Approximate values: calculated results with some random noise added.

Entry for arsenic hopping between interstitial positions in zircon-type HfSiO4 (-1 charge state): approximate HSE06 migration energy (Em) parallel to [0 0 1] = about 0.5 eV.
For the transition level ε(0/2-) measured down from the CBM for the F_O–N_O complex in α-quartz SiO2 (P3221, trigonal) (remark: F_O–N_O(0) has rearranged away from the named sites), the approximate HSE06 value is about 0.66 eV.
Method: approximate r2SCAN+rVV10 with HSE06 band edges; property: conduction-band offset (HgI2 minus MoSSe); structure: a HgI2/MoSSe van der Waals heterostructure; value: -0.2 eV.
The approximate HSE06 value of the energy difference ΔE (Si site in the 2nd Si0.5Ge0.5 atomic plane minus main interfacial site) for Mg_Ge or Mg_Si at the Si0.5Ge0.5/Si(001) interface (at a coverage of 1.69 × 10¹⁴ atoms cm⁻²) (remark: the alloy is an ordered stand-in) is -0.02 eV.
The approximate HSE06 number for the metastable transition level ε(+/0) measured down from the CBM of the C_O–Y_Zr complex in HfZrO4 (Pc, monoclinic, ordered alloy phase) is about 2.7 eV.
Note on the Al_Ge–N_O complex in tetragonal GeO2 (remark: Al_Ge–N_O(+4) may not be converged; Al_Ge–N_O(+3) has rearranged away from the named sites): transition level ε(4+/3+) measured from the VBM with approximate r2SCAN is about 0.5 eV.
In the case of In on Ga's site next to interstitial Ga in wurtzite GaN (P63mc), the pairing energy for In_Ga^{0} + Ga_i^{+} -> (In_Ga–Ga_i)^{+} (positive if bound) from approximate HSE06 is 0.48 eV.
In approximate PBE0, the transition level ε(0/2-) measured from the VBM associated with Si on Al's site next to Zr on Al's site in α-Al2O3 (R-3c) is about 7.49 eV.
The table lists the approximate r2SCAN+rVV10 with HSE06 band edges conduction-band offset (BaNiO3 minus NaBiO3) for the P63/mmc BaNiO3 (10-10)/R-3 NaBiO3 (0001) interface as 2.36 eV.
The Schottky barrier to the valence band obtained with approximate r2SCAN with HSE06 band edges for a Hf2Si/Si (111) Schottky contact, with Ir segregated at the interface (remark: this method failed its lab check) is about 0.9 eV.
Note on the Si0.875Sn0.125/Si0.5Ge0.5 interface, strained to Si0.5Ge0.5 (110): conduction-band offset (Si0.5Ge0.5 minus Si0.875Sn0.125) with approximate HSE06+SOC is 0.32 eV.
The short answer is that the approximate r2SCAN migration barrier for 3D diffusion for platinum hopping between interstitial positions in ZnSe (neutral) is 0.9 eV.
